Estimated by a model fitted to DFT

[surrogate HSE06] polar orthorhombic HfO2, extra, interstitial Cu atom beside a Cr interstitial: binding energy associated with Cr_i(+3) + Cu_i(+2) → Cr_i–Cu_i(+5) = -0.8 eV